Machine-learning estimates, not calculations

When an extra, interstitial Ni atom beside N replacing a Ge atom in germanium is calculated with ML-HSE06, the charge-neutral pair binding energy is 0.56 eV. We ran ML-predicted r2SCAN on Li substituting Au and migrating via a Au vacancy in fcc Au and found that its energy barrier for diffusion (excluding formation) is 0.39 eV. When Zr_int [+2] in zinc-blende AlAs is calculated with estimated r2SCAN, the migration barrier is 1.73 eV. When interstitial sodium paired with an extra, interstitial nickel atom in β-Ga2O3 is calculated with estimated HSE06 (remark: shallow levels aren't counted), the transition level above valence band (+2/+1) is 2.87 eV. We ran ML-HSE06 on vacancy-assisted Bi on C sites (with V_C) in charge state -1 in SiC (space group P63mc) (4H) and found that its diffusion barrier is 5.49 eV. We ran ML-predicted HSE06 on an interstitial Mn atom next to Ga at an interstitial site in hexagonal GaN and found that its fixed-charge binding energy (q = +3) is 0.41 eV. We ran ML-predicted r2SCAN on Y on interstitial sites, q = +3 in quartz-type GeO2 and found that its hopping barrier for long-range diffusion is 0.53 eV. When the 1NN complex of one Si atom in place of a host N atom with Nb substituting for Si in β-Si3N4 is calculated with ML-estimated HSE06, the binding energy for Nb_Si(-3) + Si_N(-1) → Nb_Si–Si_N(-4) is 0.81 eV. We ran ML-estimated HSE06 on the nearest-neighbour pair of a single Zn atom replacing Zr and C substituting for Hf in HfZrO4 (space group Pc) (an ordered alloy) and found that its binding energy (positive if they attract) (C_Hf(-2) + Zn_Zr(-2) → C_Hf–Zn_Zr(-4)) is 0.12 eV. We ran surrogate HSE06 on an O atom at an interstitial site beside Ca replacing an In atom in bixbyite In2O3 and found that its pair binding energy at total charge 0 is 1.09 eV. When the C_i-F_i pair in bixbyite Sc2O3 is calculated with ML-HSE06 (remark: shallow levels aren't counted), the transition level above valence band (-1/-3) is 4.37 eV. We ran ML-predicted HSE06 on substitutional Se on the N sublattice beside P at an Al site in wurtzite AlN (space group P63mc) and found that its neutral binding energy is 2.11 eV. When the Ga_Sn-Si_Sn pair in rutile SnO2 (space group P42/mnm) is calculated with surrogate HSE06, the fixed-charge binding energy (q = +1) is 0.63 eV. We ran estimated HSE06 on Ti substituting for Ca beside a Na atom occupying a Ca site in fluorite CaF2 and found that its complex binding energy with E_F at mid-gap is 0.53 eV. When the C_Al-K_i pair in α-Al2O3 (space group R-3c) is calculated with ML-HSE06 (remark: shallow levels aren't counted), the ε(-2/-4) measured down from the conduction band edge is 1.17 eV. When an extra Cu atom between lattice sites adjacent to an extra Fe atom between lattice sites in low quartz (SiO2) is calculated with surrogate HSE06, the binding energy (attraction positive) for Cu_i(+1) + Fe_i(0) → Cu_i–Fe_i(+1) is 0.5 eV. When indium substituting for hafnium paired with a manganese interstitial in monoclinic HfO2 is calculated with ML-estimated HSE06, the energy released by the reaction In_Hf(-1) + Mn_i(-1) → In_Hf–Mn_i(-2) is 0.04 eV. We ran estimated HSE06 on a Cl_O substitution paired with a F_i interstitial in wurtzite ZnO and found that its binding energy (positive if they attract) (Fermi level at the valence band's top) is -0.06 eV. When the P_Si-F_i pair in hafnon, HfSiO4 is calculated with ML-HSE06, the binding energy of the pair in charge state 0 is 0.59 eV. We ran ML-r2SCAN on Co migration by the interstitial mechanism in Si2N2O (space group Cmc21) (orthorhombic, charge +2) and found that its migration barrier is 0.47 eV. When the 1NN complex of the Cu_i defect with a single Fe interstitial in diamond cubic Si is calculated with ML-estimated HSE06 (remark: shallow levels aren't counted), the transition level for +1/0 relative to the VBM is 0.92 eV. We ran ML-estimated HSE06 on Y hopping via vacancies in BAs (space group F-43m) (zinc-blende, on B's site, paired with a vacancy of B, charge +3) and found that its migration energy is 3.94 eV. We ran ML-r2SCAN on diffusing Ge interstitials carrying total charge +4 in MgO (space group Fm-3m) (rock-salt) and found that its activation energy for migration is 2.63 eV. When the Ti_In-V_Ga pair in InGaZnO4 (space group P2/m) (an ordered alloy) is calculated with surrogate HSE06, the charge-conserving binding energy for Ti_In(+1) + v_Ga(0) + 2 h⁺ → Ti_In–v_Ga(+3) is 0.27 eV.